Machine-learning estimates, not calculations

With ML-estimated HSE06, we obtain for the Al_Hf-Ni_i pair in monoclinic HfO2 (remark: shallow levels aren't counted) a +2/+1 level, VBM-referenced of 1.54 eV.
Calculations on the Si_Zr substitutional defect paired with Be occupying one Zr site at nearest-neighbour distance in monoclinic ZrO2 with surrogate HSE06 (remark: shallow levels aren't counted) yield a E_C − ε(-3/-4) of 0.01 eV.
With ML-HSE06, we obtain for Ag on C's site next to As on Si's site in 4H-SiC (P63mc) a E_B (neutral) of 3.02 eV.
Calculations on a complex of a F_O substitution and a Nb_Al substitution in sapphire (Al2O3) with ML-HSE06 (remark: shallow levels aren't counted) yield a -2/-3 charge-state transition energy above the VBM of 7.46 eV.